Neural-network predictions for known or invented materials (not simulated directly):

BaGe4O9 (Pnc2) | ML-r2SCAN | static dielectric constant 11.0